Formula, Theory, Remark, Electron barrier [eV]
Cu(100)/MgO(100) contact, ML-r²SCAN+rVV10 with HSE06 band edges, this method failed a lab check, 3.4
Nb₂Se(001)/PbO(100) contact, ML-r²SCAN+rVV10 with HSE06 band edges, this method failed a lab check, 0.6
Ti₅Si₃(0001)/BaTe₃(100) contact, ML-r²SCAN+rVV10 with HSE06 band edges, this method failed a lab check, 0.8
YPt₂(110)/Lu₂O₃(110) contact, ML-r²SCAN+rVV10 with HSE06 band edges, this method failed a lab check, 1.7
Mg(101̄1)/CsHgF₃(100) contact, ML-r²SCAN+rVV10 with HSE06 band edges, this method failed a lab check, -0.4
Mo₃Te₄(011̄2)/Ca₃PN(110) contact, ML-r²SCAN+rVV10 with HSE06 band edges, this method failed a lab check, 1.6
monoclinic MoO₂(010)/Ba₂SnO₄(001) contact, ML-r²SCAN+rVV10 with HSE06 band edges, this method failed a lab check, 3.6
Nb₄O₅(100)/GdAlO₃(110) contact, ML-r²SCAN+rVV10 with HSE06 band edges, this method failed a lab check; 4f levels left out, 2.9
PtTe(0001)/AlAs(110) contact, ML-r²SCAN+rVV10 with HSE06 band edges, this method failed a lab check, 1.0
"Nb₃B₂(110)/CaTiO₃(010) contact, coincidence cell 4", ML-r²SCAN+rVV10 with HSE06 band edges, this method failed a lab check, 0.4
NbGe₂(0001)/monoclinic Al₂O₃(100) contact, ML-r²SCAN+rVV10 with HSE06 band edges, this method failed a lab check, 2.5
TiSi(110)/In₂O₃(110) contact, ML-r²SCAN+rVV10 with HSE06 band edges, this method failed a lab check, -0.4
Fddd TiSi2(001) on Pnma BaCl2(001), ML-r²SCAN+rVV10 with HSE06 band edges, this method failed a lab check, 1.9
YGe₃(010)/cubic GeTe(100) contact, ML-r²SCAN+rVV10 with HSE06 band edges, this method failed a lab check, 0.2
Zr₅Te₆(101̄0)/AlO₂H(100) contact, ML-r²SCAN+rVV10 with HSE06 band edges, this method failed a lab check, 3.3
P63/mmc Ti2AlN(0001) on I4/mmm Li2CN2(101), ML-r²SCAN+rVV10 with HSE06 band edges, this method failed a lab check, 1.5